A fitted model's guesses for materials that may not exist:

* LiMgCuTl (space group #216): ML-HSE06 predicted E_gap 0.0 eV
* SrCa2GeS4 (space group P31): ML-GW (G0W0@r²SCAN) predicted E_gap 2.6 eV
* CaMg4ScInTe4Se3 (space group #15): ML-HSE06 predicted E_gap 1.3 eV
* In2Fe6H6PdO10 (space group #2): ML-HSE06 predicted E_gap 1.9 eV
* AgCu2TaS4 (space group I-42m): ML-DD-r²SCANH with spin-orbit coupling predicted E_gap 2.4 eV
* Ca2Mg6P3F3 (space group #10): ML-HSE06 predicted E_gap 0.4 eV
* Bi3GaO6 (space group #36): ML-HSE06 predicted E_gap 3.6 eV
* Li4Ca2Br6As4S13 (space group I-42m): ML-HSE06 predicted E_gap 3.0 eV
* Ga6H12Ir2BrNO6 (space group P-1): ML-HSE06 predicted E_gap 3.5 eV
* Bi2ScSe4I (space group #12): ML-HSE06 predicted E_gap 1.9 eV
* AgGa5S8 (space group F-43m): ML-DD-r²SCANH with spin-orbit coupling predicted E_gap 1.2 eV
* RaLa2Sc2S7 (space group #136): ML-HSE06 predicted E_gap 2.5 eV
* KTlYF6 (space group #7): ML-HSE06 predicted E_gap 3.5 eV
* Rb17NaZn7Ge7Te30 (space group #15): ML-DD-r²SCANH with spin-orbit coupling predicted E_gap 2.0 eV
* CaZn3As6O18F2 (space group #1): ML-HSE06 predicted E_gap 4.4 eV
* Sr3Ga2N4 (space group #15): ML-GW (G0W0@r²SCAN) predicted E_gap 3.0 eV
* SrZnBSe3 (space group #176): ML-HSE06 predicted E_gap 2.8 eV
* Zn6GaWTiO4N5 (space group #9): ML-HSE06 predicted E_gap 0.9 eV
* MgAuInS2 (space group #129): ML-HSE06 predicted E_gap 0.0 eV
* N6O2F4 (space group #14): an ML model of an optimally tuned hybrid predicted E_gap 8.2 eV
* Sr2Ca2In2C (space group #141): ML-HSE06 predicted E_gap 0.0 eV
* La6GaAg2SbSe13 (space group P4mm): ML-GW (G0W0@HSE06) predicted E_gap 1.8 eV
* C13H9BF2Br2S (space group #9): ML-HSE06 predicted E_gap 3.2 eV
* Rb2RuCl5F (space group I4mm): ML-HSE06 predicted E_gap 2.1 eV